Formula, Space group, Case, Method, Remark, Result
amorphous Al₀.₈₁Ta₀.₁₅Nb₀.₀₄O₁.₆₉, -, -, ML-r2SCAN+rVV10, a learned potential made the glass, elastic modulus 148 GPa
ReAgF₆, "P4₂/mcm, No. 132", absolute temperature 300 K, ML-r2SCAN, -, lattice contribution to thermal conductivity in the isotopically pure limit 0.7 W m-1 K-1
cesium magnesium fluoride (CsMgF₃), "P6₃/mmc, No. 194", sulfur substitutional on fluorine, ML-r2SCAN with HSE06 band edges, further charges may be stable, (+1/0) level relative to the valence band maximum 2.9 eV
amorphous In₀.₇₂W₀.₁₇Zn₀.₁₁O₁.₇, -, -, ML-r2SCAN+rVV10, a learned potential made the glass, formation energy E_f -1.9 eV atom⁻¹
stack with a mixed oxide of tungsten (75%) and magnesium (25%) between amorphous SiO₂ and amorphous HfO₂, -, -, ML-r2SCAN, a learned potential made the glass; this method failed a lab check; the HfO2 is largely crystalline, threshold voltage shift -0.19 V
Be₇MgS₈, "C2, No. 5", -, ML-r2SCAN, -, m_h* 0.9 m_e
W₂Ga₃S₇, "P6̄, No. 174", -, ML-r2SCAN, -, electronic part of the relative permittivity at the r²SCAN level 7.7
Au₅Sn/β-Ga₂O₃(100) metal-semiconductor junction, -, -, ML-r2SCAN, -, interface energy 1.0 J/m2
Pt₂Ni₄P, "P4/mmm, No. 123", -, ML-r2SCAN, -, formation enthalpy -0.3 eV atom⁻¹
(211)-oriented Cs₂TeCl₄ surface, "P4/mmm, No. 123", from the bulk band edges, ML-HSE06, -, ionization potential 5.7 eV
gold (Au), -, single sulfur impurity atom, ML-r2SCAN, -, heat of solution with respect to the pure elemental solute 1.4 eV
Cr/3C-SiC(110) metal-semiconductor junction, -, -, ML-r2SCAN, -, interface energy 2.6 J/m2
AgVS, P21/c, "(010) surface, from the bulk band edges", ML-HSE06, -, ionization potential 5.1 eV
TaCoCa₂O₆, "Fm3̄m, No. 225", titanium substitutional on tantalum, ML-r2SCAN with HSE06 band edges, further charges may be stable, (+1/0) level relative to the valence band maximum 0.7 eV
OsRu on amorphous ZrO2 with 2 O/nm² between them, -, -, ML-r2SCAN, a learned potential made the glass; this method failed a lab check, metal gate effective work function 4.7 eV
C₁₈H₁₆N₂S₃, "C2/c, No. 15", -, ML-r2SCAN+rVV10, -, m_h* 8 m_e
Na₃Mg₂BeB₂AuC₂₀, "P3m1, No. 156", -, ML-r2SCAN, -, bulk modulus B_0 130 GPa
Sc₃CoC₄/AlGaN₂(101̄0) metal-semiconductor junction, -, -, ML-r2SCAN, -, interface energy 0.8 J/m2
Sr2HfVC2N2, P63/mmc, -, ML-PBEsol, -, shear modulus μ 101 GPa
CrScSbO₆, "P4₂nm, No. 102", absolute temperature 300 K, ML-r2SCAN+U, -, lattice contribution to thermal conductivity in the isotopically pure limit 13 W m-1 K-1
GaN/Mg0.3125Zn0.6875O on ZnO(0001), -, -, ML-HSE06 + spin-orbit coupling, this method failed a lab check, conduction-band offset (Mg₀.₃₁₂₅Zn₀.₆₈₇₅O minus GaN) 0.1 eV
Nb(110)/Ca-terminated CaSnO₃(010) (orthorhombic perovskite structure), -, -, ML-r2SCAN+rVV10 with HSE06 band edges, -, φ_Bn 0.0 eV
Y₅La₅Ca₂Te₁₂, "P3̄m1, No. 164", -, ML-PBEsol, -, bulk modulus B_0 60 GPa
(103̄)-oriented ThAgYTe₄ surface, "P2/m, No. 10", -, ML-r2SCAN+rVV10, -, ionization potential 5.4 eV